Calculated results with some random noise added

Calculations on a pair made of indium at the gallium position and carbon at the gallium position in gallium nitride (GaN) with approximate HSE06 yield a binding energy (positive if they attract) (between neutral defects) of 0.3 eV.